Machine-learning estimates, not calculations

| formula | method | remark | work of separation W_sep [J/m²] |
|---|---|---|---|
| Ir(001) on PbO(001) (litharge structure) | ML-r2SCAN+rVV10 | this method failed a lab check: a work of adhesion's change between two substrates | 1.3 |
| cubic LaNi₂ (110) on a tetragonal CuAlS₂ (110) substrate | ML-r2SCAN+rVV10 | this method failed a lab check: work of separation | 2.16 |